{"formula": "CdMg4Te5", "sg": "I-4", "case": "neutral vacancy on the Te sublattice, Te-rich growth conditions", "xc": "ML-r2SCAN+rVV10", "formation enthalpy [eV]": 3.37}
{"formula": "amorphous aluminum strontium barium oxynitride (Al0.56Sr0.34Ba0.1O0.75N0.353)", "xc": "ML-r2SCAN with HSE06's shift", "remark": "a learned potential made the glass; this method failed a lab check", "estimated Tauc band gap [eV]": 3.53}
{"formula": "amorphous Ta46La27Al27 oxide", "xc": "an ML model of a learned potential", "specific mass [g/cm^3]": 6.09}
{"formula": "LaInO3/BaZr0.75Hf0.25O3 on LaYO3(001)", "xc": "an ML model of a dielectric-dependent hybrid+SOC", "remark": "this method failed a lab check", "conduction-band edge of BaZr0.75Hf0.25O3 above that of LaInO3 [eV]": 0.27}
{"formula": "Y32Mn7N21", "sg": "P4/mmm", "xc": "ML-r2SCAN meta-GGA", "elastic shear modulus [GPa]": 79}
{"formula": "Ti3Cu–amorphous HfO2 interface, with 4.5 interfacial O atoms per nm²", "xc": "ML-r2SCAN meta-GGA", "remark": "a learned potential made the glass", "work of separation W_sep without relaxation [J/m²]": 3.81}
{"formula": "La3Co2Sn4Pt2O16", "sg": "Cm", "xc": "ML-r2SCAN, quasi-harmonic to first order", "αV/3 at 300 K (r2SCAN) [ppm/K]": 6.3}
{"formula": "amorphous B0.43Zn0.38Si0.19O1.41", "xc": "ML-r2SCAN+rVV10", "remark": "a learned potential made the glass", "Young's modulus of elasticity [GPa]": 60}
{"formula": "K4Sn2Si3O12", "sg": "P-1", "xc": "ML-HSE06 hybrid DFT", "ion-clamped dielectric constant": 2.71}
{"formula": "Rb2O(100) [Fm-3m]/KCl(100) [Fm-3m] junction", "xc": "ML-r2SCAN+rVV10 with HSE06 band edges", "valence-band edge of Rb2O above that of KCl [eV]": 4.34}
{"formula": "junction between AlSb and In0.125Ga0.875Sb, strained to GaAs (001)", "xc": "ML-HSE06+SOC", "remark": "this method failed a lab check", "valence-band edge of AlSb above that of In0.125Ga0.875Sb [eV]": -0.51}
{"formula": "amorphous Se0.75B0.16As0.09", "xc": "ML-r2SCAN with HSE06's shift", "remark": "a learned potential made the glass; this method failed a lab check", "estimated Tauc band gap [eV]": 1.70}
{"formula": "InAlO3", "sg": "P63/mmc", "case": "F on O's site", "xc": "ML-HSE06 hybrid DFT", "remark": "further charges may be stable", "(0/+) level relative to the valence band maximum [eV]": 4.05}
{"formula": "junction between β-Al0.5Ga1.5O3 and β-AlIn0.5Ga0.5O3, strained to β-Ga2O3 (−201)", "xc": "an ML model of a dielectric-dependent hybrid+SOC", "remark": "this method failed a lab check", "valence-band edge of β-Al0.5Ga1.5O3 above that of β-AlIn0.5Ga0.5O3 [eV]": -0.26}
{"formula": "(011)-oriented CdAl2Te4 surface", "sg": "Pc", "case": "from the bulk band edges", "xc": "ML-r2SCAN+rVV10", "IP [eV]": 5.77}
{"formula": "β-Al0.75Ga1.25O3/β-AlIn0.5Ga0.5O3 on β-Ga2O3(010)", "xc": "an ML model of a dielectric-dependent hybrid+SOC", "remark": "this method failed a lab check", "valence-band edge of β-Al0.75Ga1.25O3 above that of β-AlIn0.5Ga0.5O3 [eV]": 0.07}
{"formula": "MoPt2", "sg": "Cmcm", "xc": "ML-r2SCAN meta-GGA", "B0 [GPa]": 292}
{"formula": "CaAlF5", "sg": "P212121", "xc": "ML-r2SCAN meta-GGA", "elastic shear modulus [GPa]": 35.4}
{"formula": "Y2GeTe4", "sg": "P1", "case": "Zr at the Y position", "xc": "ML-HSE06 hybrid DFT", "remark": "further charges may be stable", "(0/+) level relative to the valence band maximum [eV]": 0.85}
{"formula": "amorphous S0.52As0.37Se0.11", "xc": "ML-r2SCAN with HSE06's shift", "remark": "a learned potential made the glass; this method failed a lab check", "estimated Tauc band gap [eV]": 1.96}
{"formula": "SnCl4·8H2O", "sg": "C2/c", "xc": "ML-HSE06 hybrid DFT", "estimated electronic band gap [eV]": 5.04}
{"formula": "amorphous SiO2/HfO2 gate stack with 75% W–25% Lu oxide dipole layer", "xc": "ML-r2SCAN meta-GGA", "remark": "a learned potential made the glass; this method failed a lab check; the HfO2 is largely crystalline", "ΔVt [V]": -0.123}
{"formula": "amorphous silicon lanthanum magnesium oxynitride (Si0.45La0.32Mg0.23O0.598N0.675)", "xc": "ML-r2SCAN meta-GGA", "remark": "a learned potential made the glass", "static dielectric constant": 16.1}
{"formula": "S2Ni6Zn", "sg": "P-3m1", "xc": "ML-r2SCAN meta-GGA", "ħω_p [eV]": 3.24}
{"formula": "amorphous Se0.74Si0.19Ge0.07", "xc": "ML-HSE06 hybrid DFT", "remark": "a learned potential made the glass", "estimated bandgap without tail states [eV]": 2.61}
{"formula": "Mg2Hg2Te3Se", "sg": "C2", "case": "neutral vacancy on the Te sublattice, Te-rich growth conditions", "xc": "ML-r2SCAN meta-GGA", "formation enthalpy [eV]": 1.99}
{"formula": "Ir(111) [Fm-3m] grown on Tl2PtCl6(110) [Fm-3m]", "xc": "ML-r2SCAN+rVV10", "remark": "this method failed a lab check", "work of separation per unit area [J/m²]": 0.87}
{"formula": "CrSnMoO6", "sg": "P42nm", "case": "neutral vacancy on the O sublattice, O-rich growth conditions", "xc": "ML-r2SCAN meta-GGA", "formation enthalpy [eV]": 4.50}
{"formula": "Ru3Ir–amorphous HfO2 interface", "xc": "ML-r2SCAN meta-GGA", "remark": "a learned potential made the glass", "work of separation W_sep without relaxation [J/m²]": 2.07}
{"formula": "RbGdW2O8", "sg": "C2/c", "xc": "ML-r2SCAN and HSE06", "static dielectric constant ε0": 12.8}
{"formula": "LaYCu2Au4", "sg": "R-3m", "xc": "ML-r2SCAN meta-GGA", "ħω_p [eV]": 4.66}
{"formula": "largely disordered Au3Al–amorphous Al2O3 interface, with 2 interfacial O atoms per nm²", "xc": "ML-r2SCAN meta-GGA", "remark": "a learned potential made the glass; this method failed a lab check", "eWF [eV]": 5.00}